{"formula": "a-Ga5Sb17Te78", "xc": "ML-r2SCAN with HSE06's shift", "remark": "a learned potential made the glass; this method failed a lab check", "predicted Tauc gap [eV]": 0.55}